Surrogate-model predictions

Formula & Functional & Remark & Work of separation W$_{sep}$ [J m-2] \\
\hline
orthorhombic BiTi$_{8}$O$_{7}$(010) covered by cubic BaMoO$_{3}$(100) & ML-predicted r2SCAN+rVV10 & - & 1.43 \\
tetragonal Zr$_{2}$Ni(101) covered by cubic Laves phase MgCu$_{2}$(111) & ML-predicted r2SCAN+rVV10 & - & 3.41 \\
Bi(0001)–KBr(001) interface & ML-predicted r2SCAN+rVV10 & this method failed a lab check: a work of adhesion's change between two substrates & 0.24 \\
orthorhombic AlInN$_{2}$(110) [wurtzite (10-10)] covered by tetragonal Zr$_{2}$Ni(101) & ML-predicted r2SCAN+rVV10 & this method failed a lab check: work of separation & 2.9 \\
inverse perovskite Ti$_{3}$InN(100) covered by cubic LaCd(110) & ML-predicted r2SCAN+rVV10 & - & 2.14 \\
Pbam Y4C5(010) on Pmn21 TaIrTe4(001) & ML-predicted r2SCAN+rVV10 & - & 1.32 \\
rhombohedral RbPrSe$_{2}$(0001) covered by rhombohedral SnSb$_{2}$Te$_{4}$(0001) & ML-predicted r2SCAN+rVV10 & - & 0.35 \\
B2 SmRh(110) covered by α-Co$_{2}$Si(101) & ML-predicted r2SCAN+rVV10 & - & 3.51 \\
Im-3 IrAs3(110) on Fm-3m PbS(110) & ML-predicted r2SCAN+rVV10 & - & 1.22 \\
hexagonal Nd$_{2}$O$_{3}$(0001) covered by orthorhombic ZrTe$_{5}$(010) & ML-predicted r2SCAN+rVV10 & this method failed a lab check: work of separation & 0.33 \\
C-type Lu$_{2}$O$_{3}$(110) covered by rhombohedral IrF$_{3}$(10$\bar{1}$4) & ML-predicted r2SCAN+rVV10 & - & 2.77 \\
orthorhombic ScAlN$_{2}$(100) [wurtzite (11-20)] covered by hexagonal WB$_{2}$(10$\bar{1}$2) & ML-predicted r2SCAN+rVV10 & this method failed a lab check: work of separation & 2.16 \\
orthorhombic KAuO$_{2}$(010) covered by cubic CrN(100) & ML-predicted r2SCAN+rVV10 & - & 0.42 \\
Cmcm CaAg(001) on R-3m B13C2(0001) & ML-predicted r2SCAN+rVV10 & - & 2.64 \\
trigonal TiSe$_{2}$(0001) covered by cubic V$_{3}$Sn(111) & ML-predicted r2SCAN+rVV10 & - & 2.06 \\
marcasite-type OsSb$_{2}$(010) covered by orthorhombic BaAu$_{2}$P$_{4}$(011) & ML-predicted r2SCAN+rVV10 & - & 1.46 \\
tetragonal MgH$_{2}$(110) covered by orthorhombic Ag$_{3}$PS$_{4}$(010) & ML-predicted r2SCAN+rVV10 & - & 0.75 \\
Pa-3 CoS2(100) on Im-3m V(100) & ML-predicted r2SCAN+rVV10 & - & 4.59 \\
cubic NaBr(100) covered by tetragonal TaAs(101) & ML-predicted r2SCAN+rVV10 & this method failed a lab check: work of separation & 0.3 \\
Pm-3m HoTl(111) on Pmmn CuTe(001) & ML-predicted r2SCAN+rVV10 & - & 1.43 \\
rhombohedral SbI$_{3}$(01$\bar{1}$2) covered by monoclinic As$_{2}$Te$_{3}$(001) & ML-predicted r2SCAN+rVV10 & - & 0.23 \\
P-43m Cu3TaTe4(110) on Fm-3m Li3Sb(110) & ML-predicted r2SCAN+rVV10 & - & 0.89 \\
Pm-3m Ti3AlN(111) on Pm-3m BaNbO3(100) & ML-predicted r2SCAN+rVV10 & - & 2.78 \\
delafossite PtCoO$_{2}$(0001) covered by cubic TmAu(111) & ML-predicted r2SCAN+rVV10 & - & 5.03 \\